Estimated by a model fitted to DFT

| Formula | Space group | System | Theory | Remark | Result |
|---|---|---|---|---|---|
| GaAs | - | iron–vacancy complex (Fe<sub>Ga</sub>–V<sub>As</sub>) | ML-predicted HSE06 | - | association energy (Fe<sub>Ga</sub> (q = -1) + V<sub>As</sub> (q = +1) ⇌ (Fe<sub>Ga</sub>–V<sub>As</sub>) (q = 0), energy cost of separating the pair) 0.93 eV |
| beta-Ga<sub>2</sub>O<sub>3</sub> | C2/m, #12 | chromium–fluorine complex (Cr<sub>i</sub>–F<sub>i</sub>) | estimated HSE06 | - | association energy (neutral defects, energy cost of separating the pair) 3.19 eV |
| HfSiO<sub>4</sub> | I4<sub>1</sub>/amd, #141 | molybdenum–tellurium complex (Mo<sub>Si</sub>–Te<sub>O</sub>) | ML-HSE06 | shallow levels aren't counted | (0/+1) thermodynamic transition level above the valence band edge 3.77 eV |
| Si<sub>2</sub>N<sub>2</sub>O | Cmc2<sub>1</sub>, #36 | sulfur–lithium complex (S<sub>O</sub>–Li<sub>i</sub>) | ML-estimated HSE06 | - | association energy (S<sub>O</sub> (q = +1) + Li<sub>i</sub> (q = +1) ⇌ (S<sub>O</sub>–Li<sub>i</sub>) (q = +2), energy cost of separating the pair) -0.56 eV |